Approximate values: calculated results with some random noise added.

Result for Pt migration by the vacancy mechanism in Au (Fm-3m, fcc, on Au's site, paired with a vacancy of Au), approximate DFT (r2SCAN) level, energy required to form a vacancy: about 0.18 eV.
Q: What is the approximate DFT (r2SCAN) maximum saddle-point energy of jumps in which the solute moves for Si migration by the vacancy mechanism in HfO2 (P21/c, monoclinic, on Hf's site, paired with a vacancy of Hf, charge -4)? A: 4.1 eV.
Within approximate DFT (r2SCAN), the relative solute energy in bulk Si0.5Ge0.5 (solute in bulk Si taken as zero) for substitutional Bi on Ge or Si sites at the Si0.5Ge0.5/Si(001) interface (incorporated dose: 1.69x10^14 at/cm2) (remark: the alloy is an ordered stand-in) comes to about -0.02 eV.
Question: For Mo0.75W0.25S2 on HfS2, what is the conduction-band edge of Mo0.75W0.25S2 above that of HfS2 in approximate r2SCAN+rVV10 with HSE06 band edges? Answer: 0.7 eV.
If approximate hybrid DFT (HSE06) is used for oxygen substituted for arsenic at the interface of Al0.5Ga0.5As grown on GaAs(001) (incorporated dose: 1.56x10^14 at/cm2), the resulting interface segregation energy with respect to a bulk-like site in GaAs is -1.05 eV.
